Q: What does ML-RPBE give for Mg₃Mn₂N₄ (001) [I4/mmm, tetragonal]?
A: The adsorption energy of H by RPBE is -0.1 eV.

Task: estimate the ML-RPBE result for YMg₂Zn₄ (114) [Immm, orthorhombic].
Answer: adsorption energy of C by RPBE 2.6 eV

Task: estimate the ML model of the study of adsorption in HSE06+D4 (starting from r2SCAN+rVV10's structures) result for the (010) surface of ScV3Au2 [Pmc21].
Answer: adsorption energy of CO by HSE06+D4 -2.1 eV

Q: What does an ML model of the study of adsorption in HSE06+D4 (starting from r2SCAN's structures) give for Sc₃PbS (010) [Cmcm, orthorhombic]?
A: The adsorption energy of CH3 by HSE06+D4 is -0.3 eV.

Q: What does an ML model of the study of adsorption in HSE06 (starting from r2SCAN's structures) give for the (100) surface of In3BiSb4 [P-43m]?
A: The adsorption energy of H by HSE06 is 0.5 eV.

Task: estimate the ML model of the study of adsorption in HSE06+D4 (starting from r2SCAN's structures) result for Hf₄S₅ (001) [I4/m, tetragonal].
Answer: adsorption energy of F by HSE06+D4 -2.2 eV

Task: estimate the ML-RPBE result for the (001) surface of Sr3As2O8 [C2/m].
Answer: adsorption energy of C by RPBE 4.8 eV

Q: What does ML-RPBE give for the (102) surface of CaPt4P3 [P4/mmm]?
A: The adsorption energy of H by RPBE is 0.0 eV.

Q: What does ML-RPBE give for Ag₃Sn₂ (110) [Cmcm, orthorhombic]?
A: The adsorption energy of O by RPBE is 1.1 eV.

Q: What does ML-RPBE give for the (10-11) surface of Mg4Zr8Ti3Mo9C24 [P-3m1]?
A: The adsorption energy of H by RPBE is -0.8 eV.

Task: estimate the ML-RPBE result for AgPtTe₃ (10-14) [R-3m, rhombohedral].
Answer: adsorption energy of O by RPBE 1.6 eV

Task: estimate the ML-r²SCAN result for a (11-20) slab of aluminium nitride (AlN) [P6₃mc, hexagonal].
Answer: adsorption energy of N by r2SCAN 1.5 eV